Surrogate-model predictions

Within ML-estimated r2SCAN+rVV10, BaNbO3(100) [Pm-3m] with a PtSn2(111) [Fm-3m] overlayer is found to have an ideal work of separation of 1.2 J/m². Imm2 Cu2SnTe3(010) on P42/mnm Ti2N(210) was studied in ML-estimated r2SCAN+rVV10, where its ideal work of separation equals 2.1 J/m². Within ML-estimated r2SCAN+rVV10, TlF3(010) [Pnma] with a TaN(10-11) [P-62m] overlayer (remark: this method failed a lab check: work of separation) is found to have an ideal work of separation of 4.6 J/m². Within ML-estimated r2SCAN+rVV10, TiO2(110) [P42/mnm] with a LaMg2(100) [Fd-3m] overlayer (remark: this method failed a lab check: work of separation) is found to have an ideal work of separation of 2.3 J/m².